V5ReAg2 [I4/mmm] / ML-r2SCAN meta-GGA / average interband contribution to Im(ε) in the 800–2500 nm range 52
tetragonal Ba2F7KTl2 [I4/mmm] / ML-HSE06 hybrid DFT / sub-gap reflectivity R 0.055
SrDy2O4 [Cmc21], at 300 K / ML-r2SCAN meta-GGA / median mean free path Λ of thermal energy carriers 29 nm
trigonal Bi6Pu4SSc4Se [P-3m1] / ML-r2SCAN meta-GGA / E_coh 4.1 eV per atom
monoclinic Mo3Na4O20TeU2 [P2_1/m], (2 1 1) slab, from the bulk band edges / ML-r2SCAN meta-GGA / EA 4.8 eV
orthorhombic C2OSr2 [Pnma], (1 1 2) slab / ML-r2SCAN meta-GGA / estimated surface gap 2.2 eV
NbB2 on c-BN(110) / ML-r²SCAN with HSE06 band edges (remark: this method failed a lab check) / ΦBp 2.9 eV
orthorhombic LaO4ScSr [Cmc2_1] / ML-r²SCAN and HSE06 / total intensity of the IR-active modes 6723 km/mol
tetragonal CaMgNiSi2 [I-4m2] / ML-r2SCAN meta-GGA / average volume per atom 17 Å3/atom
monoclinic CuMnSSe [Cc] / ML-r²SCAN+rVV10 and r²SCAN / largest piezoelectric energy harvesting (PEH) figure of merit 0.8 GPa
triclinic O12Si3W2 [P1] / ML-r2SCAN meta-GGA / estimated band-gap energy (incl. SOC) 3.1 eV
Na3BAs2 [C2/c], at 300 K / ML-r²SCAN+rVV10 / four-phonon percentage of the total scattering rate of heat-carrying phonons 19
Pd13Ni2 [P-1] / ML-r2SCAN meta-GGA / spin polarisation P(EF) -66 %
hexagonal Nb5Os6Sc [P6/mmm] / ML-r2SCAN meta-GGA / ε′(633 nm) 8
BeS [P-31m], at 300 K / ML-r2SCAN meta-GGA / ρc_v 2.0 MJ/(m³ K)
hexagonal B2GeNb3 [P6_3/mmc] / ML-r2SCAN meta-GGA / solar-weighted absorptance of an optically thick sample 46 %